Surrogate-model predictions for materials that may not exist

Within ML-HSE06 + spin-orbit coupling, the Al<sub>0.25</sub>Ga<sub>0.75</sub>As<sub>0.0625</sub>Sb<sub>0.9375</sub>–In<sub>0.75</sub>Al<sub>0.0625</sub>Ga<sub>0.1875</sub>As heterointerface grown on GaSb(110) (remark: this method failed a lab check) is found to have a valence band offset of Al<sub>0.25</sub>Ga<sub>0.75</sub>As<sub>0.0625</sub>Sb<sub>0.9375</sub> with respect to In<sub>0.75</sub>Al<sub>0.0625</sub>Ga<sub>0.1875</sub>As of 0.44 eV.

Within ML-HSE06 + spin-orbit coupling, the InGaP (In fraction 0.5625)–In<sub>0.125</sub>Ga<sub>0.875</sub>As<sub>0.4375</sub>P<sub>0.5625</sub> heterointerface grown on GaAs(110) (remark: this method failed a lab check) is found to have a valence band offset of In<sub>0.5625</sub>Ga<sub>0.4375</sub>P with respect to In<sub>0.125</sub>Ga<sub>0.875</sub>As<sub>0.4375</sub>P<sub>0.5625</sub> of -0.22 eV.

Within ML-HSE06 + spin-orbit coupling, the SiGe (Ge fraction 0.40625)–Si heterointerface grown on Si<sub>0.59375</sub>Ge<sub>0.40625</sub>(001) (remark: this method failed a lab check) is found to have a valence band offset of Si<sub>0.59375</sub>Ge<sub>0.40625</sub> with respect to Si of 0.22 eV.

Al0.75Ga0.25As0.5P0.5/GaP on GaAs(001) was studied in ML-HSE06 + spin-orbit coupling (remark: this method failed a lab check), where its valence band offset of Al<sub>0.75</sub>Ga<sub>0.25</sub>As<sub>0.5</sub>P<sub>0.5</sub> with respect to GaP equals -0.31 eV.

Within ML-HSE06 + spin-orbit coupling, Zn0.25Mg0.75S/ZnS0.625Se0.375 on ZnSe(001) (remark: this method failed a lab check) is found to have a valence band offset of Zn<sub>0.25</sub>Mg<sub>0.75</sub>S with respect to ZnS<sub>0.625</sub>Se<sub>0.375</sub> of -1.10 eV.

the HgCdTe (Hg fraction 0.5625)–CdMgTe (Cd fraction 0.5) heterointerface grown on CdTe(110) was studied in ML-HSE06 + spin-orbit coupling (remark: this method failed a lab check), where its valence band offset of Hg<sub>0.5625</sub>Cd<sub>0.4375</sub>Te with respect to Cd<sub>0.5</sub>Mg<sub>0.5</sub>Te equals 0.61 eV.

Within ML-HSE06 + spin-orbit coupling, the AlGaAs (Al fraction 0.9375)–InGaAs (In fraction 0.9375) heterointerface grown on InP(001) (remark: this method failed a lab check) is found to have a valence band offset of Al<sub>0.9375</sub>Ga<sub>0.0625</sub>As with respect to In<sub>0.9375</sub>Ga<sub>0.0625</sub>As of -0.47 eV.

Within ML-HSE06 + spin-orbit coupling, the Ge–In<sub>0.1875</sub>Al<sub>0.8125</sub>As<sub>0.75</sub>Sb<sub>0.25</sub> heterointerface grown on GaAs(001) (remark: this method failed a lab check) is found to have a valence band offset of Ge with respect to In<sub>0.1875</sub>Al<sub>0.8125</sub>As<sub>0.75</sub>Sb<sub>0.25</sub> of 0.56 eV.

Within ML-HSE06 + spin-orbit coupling, In0.625Ga0.375As0.75P0.25/CdS0.625Se0.1875Te0.1875 on GaAs(110) (remark: this method failed a lab check) is found to have a valence band offset of In<sub>0.625</sub>Ga<sub>0.375</sub>As<sub>0.75</sub>P<sub>0.25</sub> with respect to CdS<sub>0.625</sub>Se<sub>0.1875</sub>Te<sub>0.1875</sub> of 0.63 eV.

Within ML-HSE06 + spin-orbit coupling, the CdMgSe (Cd fraction 0.8125)–InGaSb (In fraction 0.125) heterointerface grown on Zn<sub>0.25</sub>Cd<sub>0.75</sub>S(001) (remark: this method failed a lab check) is found to have a valence band offset of Cd<sub>0.8125</sub>Mg<sub>0.1875</sub>Se with respect to In<sub>0.125</sub>Ga<sub>0.875</sub>Sb of -1.84 eV.

Within ML-HSE06 + spin-orbit coupling, the In<sub>0.9375</sub>Ga<sub>0.0625</sub>As<sub>0.5625</sub>P<sub>0.4375</sub>–InP heterointerface grown on CdTe(001) (remark: this method failed a lab check) is found to have a valence band offset of In<sub>0.9375</sub>Ga<sub>0.0625</sub>As<sub>0.5625</sub>P<sub>0.4375</sub> with respect to InP of 0.15 eV.

Within ML-HSE06 + spin-orbit coupling, the InAlP (In fraction 0.5)–AlGaAs (Al fraction 0.8125) heterointerface grown on GaAs(110) (remark: this method failed a lab check) is found to have a valence band offset of In<sub>0.5</sub>Al<sub>0.5</sub>P with respect to Al<sub>0.8125</sub>Ga<sub>0.1875</sub>As of -0.31 eV.

Within ML-HSE06 + spin-orbit coupling, the InGaSb (In fraction 0.25)–In<sub>0.125</sub>Ga<sub>0.875</sub>As<sub>0.875</sub>P<sub>0.125</sub> heterointerface grown on GaAs(001) (remark: this method failed a lab check) is found to have a valence band offset of In<sub>0.25</sub>Ga<sub>0.75</sub>Sb with respect to In<sub>0.125</sub>Ga<sub>0.875</sub>As<sub>0.875</sub>P<sub>0.125</sub> of 1.26 eV.

Within ML-HSE06 + spin-orbit coupling, the InAlAs (In fraction 0.6875)–HgZnTe (Hg fraction 0.0625) heterointerface grown on InP(001) (remark: this method failed a lab check) is found to have a valence band offset of In<sub>0.6875</sub>Al<sub>0.3125</sub>As with respect to Hg<sub>0.0625</sub>Zn<sub>0.9375</sub>Te of -0.29 eV.

Within ML-HSE06 + spin-orbit coupling, the InAs–InAlSb (In fraction 0.0625) heterointerface grown on In<sub>0.375</sub>Al<sub>0.625</sub>Sb(001) (remark: this method failed a lab check) is found to have a valence band offset of InAs with respect to In<sub>0.0625</sub>Al<sub>0.9375</sub>Sb of -0.06 eV.

the In<sub>0.125</sub>Al<sub>0.1875</sub>Ga<sub>0.6875</sub>Sb–In<sub>0.5</sub>Al<sub>0.5</sub>As<sub>0.875</sub>P<sub>0.125</sub> heterointerface grown on GaSb(110) was studied in ML-HSE06 + spin-orbit coupling (remark: this method failed a lab check), where its valence band offset of In<sub>0.125</sub>Al<sub>0.1875</sub>Ga<sub>0.6875</sub>Sb with respect to In<sub>0.5</sub>Al<sub>0.5</sub>As<sub>0.875</sub>P<sub>0.125</sub> equals 0.75 eV.

the InAlAs (In fraction 0.0625)–In<sub>0.25</sub>Al<sub>0.125</sub>Ga<sub>0.625</sub>As<sub>0.875</sub>Sb<sub>0.125</sub> heterointerface grown on Si<sub>0.1875</sub>Ge<sub>0.8125</sub>(001) was studied in ML-HSE06 + spin-orbit coupling (remark: this method failed a lab check), where its valence band offset of In<sub>0.0625</sub>Al<sub>0.9375</sub>As with respect to In<sub>0.25</sub>Al<sub>0.125</sub>Ga<sub>0.625</sub>As<sub>0.875</sub>Sb<sub>0.125</sub> equals -0.75 eV.

the InAs–In<sub>0.5</sub>Ga<sub>0.5</sub>As<sub>0.25</sub>P<sub>0.3125</sub>Sb<sub>0.4375</sub> heterointerface grown on GaAs<sub>0.6875</sub>Sb<sub>0.3125</sub>(001) was studied in ML-HSE06 + spin-orbit coupling (remark: this method failed a lab check), where its valence band offset of InAs with respect to In<sub>0.5</sub>Ga<sub>0.5</sub>As<sub>0.25</sub>P<sub>0.3125</sub>Sb<sub>0.4375</sub> equals -0.26 eV.

Within ML-HSE06 + spin-orbit coupling, the InGaP (In fraction 0.5)–In<sub>0.1875</sub>Al<sub>0.6875</sub>Ga<sub>0.125</sub>As heterointerface grown on InP(001) (remark: this method failed a lab check) is found to have a valence band offset of In<sub>0.5</sub>Ga<sub>0.5</sub>P with respect to In<sub>0.1875</sub>Al<sub>0.6875</sub>Ga<sub>0.125</sub>As of 0.01 eV.

the InGaP (In fraction 0.1875)–Al<sub>0.625</sub>Ga<sub>0.375</sub>As<sub>0.5</sub>P<sub>0.5</sub> heterointerface grown on GaAs(001) was studied in ML-HSE06 + spin-orbit coupling (remark: this method failed a lab check), where its valence band offset of In<sub>0.1875</sub>Ga<sub>0.8125</sub>P with respect to Al<sub>0.625</sub>Ga<sub>0.375</sub>As<sub>0.5</sub>P<sub>0.5</sub> equals 0.15 eV.

the AlAsP (P fraction 0.75)–AlGaP (Al fraction 0.5) heterointerface grown on In<sub>0.277</sub>Al<sub>0.723</sub>As(110) was studied in ML-HSE06 + spin-orbit coupling (remark: this method failed a lab check), where its valence band offset of AlAs<sub>0.25</sub>P<sub>0.75</sub> with respect to Al<sub>0.5</sub>Ga<sub>0.5</sub>P equals -0.19 eV.

the InGaAs (In fraction 0.6875)–In<sub>0.875</sub>Ga<sub>0.125</sub>As<sub>0.9375</sub>P<sub>0.0625</sub> heterointerface grown on Al<sub>0.25</sub>Ga<sub>0.75</sub>Sb(110) was studied in ML-HSE06 + spin-orbit coupling (remark: this method failed a lab check), where its valence band offset of In<sub>0.6875</sub>Ga<sub>0.3125</sub>As with respect to In<sub>0.875</sub>Ga<sub>0.125</sub>As<sub>0.9375</sub>P<sub>0.0625</sub> equals 0.07 eV.

Al0.125Ga0.875As/In0.125Al0.75Ga0.125P on GaAs0.0625P0.9375(001) was studied in ML-HSE06 + spin-orbit coupling (remark: this method failed a lab check), where its valence band offset of Al<sub>0.125</sub>Ga<sub>0.875</sub>As with respect to In<sub>0.125</sub>Al<sub>0.75</sub>Ga<sub>0.125</sub>P equals 1.02 eV.

Within ML-HSE06 + spin-orbit coupling, the AlAsP (P fraction 0.8125)–In<sub>0.0625</sub>Al<sub>0.625</sub>Ga<sub>0.3125</sub>Sb heterointerface grown on GaSb(001) (remark: this method failed a lab check) is found to have a valence band offset of AlAs<sub>0.1875</sub>P<sub>0.8125</sub> with respect to In<sub>0.0625</sub>Al<sub>0.625</sub>Ga<sub>0.3125</sub>Sb of -0.73 eV.